Machine-learning estimates, not calculations

Formula & Method & W_sep [J m⁻²] \\
\hline
CdI2-type PdTe₂ (0001) deposited on tetragonal NbTe₄ (100) & ML-estimated r2SCAN+rVV10 & 0.4 \\
hexagonal Pt₂B (0001) deposited on face-centered cubic Pb (100) & ML-estimated r2SCAN+rVV10 & 2.5 \\